compound; symmetry; theory; result
MnNaCs2O4; P21/m; ML-r²SCAN+U and HSE06; below-gap reflectance 0.069
Y2SrTe6S4; P2221; ML-r²SCAN; estimated Eg^dir 0.56 eV
TaRu(110) grown on NaErS2(0001); -; ML-r²SCAN+rVV10; minimum distance across the interface d_min 2.72 Å
InLa2CaC; P4/mmm; ML-r²SCAN; ρ0 × λ 17.9 ×10⁻¹⁶ Ω m²